# Output of a DFT surrogate for real and hypothetical materials (not calculations)

orthorhombic SmWN$_3$ (Pna2$_1$, no. 33) | ML-HSEsol (remark: 4f moments left out) | magnetization M 0.000 μ_B/atom
tetragonal Zr$_6$SnSi$_2$ (P4/ncc, no. 130) | ML-r²SCAN | magnetization M 0.001 μ_B/atom